Approximate values: calculated results with some random noise added.

Entry for AlGaAs2(112) [zincblende (110)]/WS2(0001): approximate r²SCAN+rVV10 with HSE06 band edges CBM of the film relative to the substrate = 0.46 eV.
For Cu (interstitial) at the boundary between the GaAs layer and the underlying Ge(110) (incorporated dose: 1.46x10^14 at/cm2) (remark: another sort of site lies lower), approximate r2SCAN meta-GGA gives the E(interstitial in Ge interior) − E(main interface site) as about 0.1 eV.
What does approximate HSE06 hybrid DFT give for the pair binding energy for neutral defects (> 0 is attractive) of N on O's site next to Si on Hf's site in HfZrO4 (Pc, an ordered alloy)? about 0.2 eV.
For the carbon-germanium pair (CO–GeAl) in α-Al2O3 (R-3c), we find the approximate HSE06 hybrid DFT metastable transition level ε(−1/−2) measured down from the CBM to be 0.66 eV.
For the aluminum-germanium pair (AlSi–GeSi) in quartz (SiO2) (P3_221), we find the approximate PBE0 transition level ε(+1/0) measured from the VBM to be 0.9 eV.
Turning to N in place of Si at the interface of GaP on Si(001) (1.69×10¹⁴ per cm²) (remark: another sort of site lies lower), the approximate HSE06 hybrid DFT solute segregation energy ΔE_seg referenced to a bulk-like site in Si amounts to -0.56 eV.
When InAs/In0.4375Ga0.5625As0.0625P0.4375Sb0.5 on InAs(001) is treated with approximate HSE06 with spin–orbit coupling, the VBM of the first layer relative to the second layer is about -0.1 eV.
The approximate r²SCAN with HSE06 band edges result for the p-type Schottky barrier height of the Mo3Si/Si(111) interface, with segregated In (remark: this method failed its lab check) is 0.40 eV.
With approximate HSE06 hybrid DFT, the pair binding energy for neutral defects (> 0 is attractive) for the molybdenum-vacancy pair (MoIn–VIn) in bixbyite In2O3 is about 4.28 eV.
Result for H (interstitial) at the boundary between the GaAs layer and the underlying Ge(110) (incorporated dose: 1.46x10^14 at/cm2) (remark: another sort of site lies lower), approximate r2SCAN meta-GGA level, E(interstitial in Ge interior) − E(main interface site): 0.16 eV.
Note that the approximate r²SCAN+rVV10 with HSE06 band edges CBM of the top layer relative to the bottom layer for a MoxW1−xTe2 (x = 0.75)/MgAl2Se4 van der Waals heterostructure is -0.4 eV.
Property: Gibbs energy of GB segregation; system: Te in Ir at 450 K; approximate r2SCAN meta-GGA value: about -1.69 eV.
Using approximate HSE06 hybrid DFT, we find that the transition level ε(−1/−2) measured down from the CBM for magnesium at the silicon position neighboring vanadium at the silicon position in 4H-SiC is about 1.5 eV.
The approximate r²SCAN with HSE06 band edges n-type Schottky barrier height for the PdBi2/diamond(111) interface (remark: this method failed its lab check) is about 4.37 eV.
Evaluating the work of adhesion W_adh for rigid separation for single-layer α-In2Se3 (tetrahedral In down) supported on Co(0001) (remark: the sheet didn't stay whole) with approximate r²SCAN+rVV10 gives 2.7 J/m².
Checked the approximate HSE06 hybrid DFT pair binding energy for neutral defects (> 0 is attractive) for Zn on Ga's site next to interstitial H in CuAu-I ordered InGaAs2 (P-4m2, an ordered alloy) and got about 1.41 eV.
Approximate r²SCAN with hybrid band edges predicts the valence-edge offset (hole barrier) for the amorphous Mg0.8Sn0.2O1.2/GaN heterojunction (remark: a learned potential made the glass) to be about 1.44 eV.
